Q: What does ML-r²SCAN give for CaNi2Mg in P63/mmc (remark: without LO-TO splitting)?
A: The ω_max(Γ) is 311 cm⁻¹.

Task: estimate the ML-HSEsol result for Y4SiSe4 in I-4 (remark: without LO-TO splitting).
Answer: ω_max(Γ) 297 cm⁻¹

Task: estimate the ML-r²SCAN result for the praseodymium terbium sulfide PrTb3S6 in P21/m, monoclinic (remark: without LO-TO splitting).
Answer: ω_max(Γ) 337 cm⁻¹

Q: What does ML-r²SCAN+rVV10 give for MgGeSe3 in P21/m (remark: without LO-TO splitting)?
A: The ω_max(Γ) is 342 cm⁻¹.